Estimates, from a fitted model

Columns: ML-estimated shear modulus [gigapascals]; ML-estimated highest phonon frequency [cm⁻¹]; ML-estimated room-temperature thermal conductivity [W m⁻¹ K⁻¹]; ML-estimated bulk modulus B [GPa]
Nd2CaAl2O7 is 107 747 3.50 170
Ta2AlN is 112 626 25.4 230
Ni8GeP7 is 70 426 15.3 160
Al0.7Au0.3B2 (space group P6/mmm) is 124 949 72 180
CaFe2As1.96P0.04 is 26.8 288 2.98 64
Cu7Pb3 is 29.1 208 38.0 90
KSn2F5 is 12.7 466 0.98 21
Ni4Sb11.3Sn0.7 is 43.0 227 16.5 90
Gd2Ni5B4 is 81 617 21.6 160
MnNbMo is 89 315 23.1 210
Ce3O is 32.2 263 8.5 53
LaNi is 13.8 154 19.1 53
NdDyV2S8 is 23.7 468 1.68 61
GdIrAu4 is 43.4 199 18.8 150
TaC0.2475Hf0.7425 (space group Fm-3m) is 72 524 16.0 170
KAlP2Se6 is 10.3 525 0.93 20